Surrogate-model predictions

With ML-estimated r2SCAN+rVV10, we obtain for Mo3Si(110)/CuInS2(101) (remark: this method failed a lab check: work of separation) a work of separation of 3 J m⁻².

Calculations on the Au(001)/Si-terminated W5Si3-type Mo5Si3(110) interface with ML-estimated r2SCAN+rVV10 (remark: this method has passed no lab check, and failed one on pairs that react) yield a work of separation of 2.38 J m⁻².

Calculations on Cd(10-11)/WB(001) with ML-estimated r2SCAN+rVV10 yield a work of separation of 2.21 J m⁻².

Calculations on MoGe2(001)/tetragonal MoO2(100) with ML-estimated r2SCAN+rVV10 yield a work of separation of 1.69 J m⁻².

With ML-estimated r2SCAN+rVV10, we obtain for Tl(0001)/Au(100) a work of separation of 1.77 J m⁻².

With ML-estimated r2SCAN+rVV10, we obtain for P42/nmc ZrO2(100) on Fm-3m KF(100) a work of separation of 0.72 J m⁻².

Calculations on PtSn(10-10)/ZnSe(110) with ML-estimated r2SCAN+rVV10 (remark: this method failed a lab check: work of separation) yield a work of separation of 1.03 J m⁻².

With ML-estimated r2SCAN+rVV10, we obtain for LaRu2(100)/TiB(101) a work of separation of 4.28 J m⁻².

With ML-estimated r2SCAN+rVV10, we obtain for Ti6O(10-10)/AlGaN2(110) [wurtzite (10-10)] (remark: this method failed a lab check: work of separation) a work of separation of 3.38 J m⁻².

Calculations on TiSi2(010) [Fddd]/VTc(110) with ML-estimated r2SCAN+rVV10 yield a work of separation of 4.26 J m⁻².

Calculations on the Ta(110)/Co2Si-type Ni2Si(210) interface with ML-estimated r2SCAN+rVV10 (remark: this method has passed no lab check, and failed one on pairs that react) yield a work of separation of 4.76 J m⁻².

Calculations on Fm-3m KCl(100) on P212121 BeO2H2(001) with ML-estimated r2SCAN+rVV10 yield a work of separation of 0.41 J m⁻².